an orthorhombic PdSi (101) contact to hexagonal GaN (0001)A, fit 2 was studied in ML-r²SCAN+rVV10 with HSE06 band edges (remark: this method failed a lab check), where its p-type Schottky barrier height equals 2.11 eV.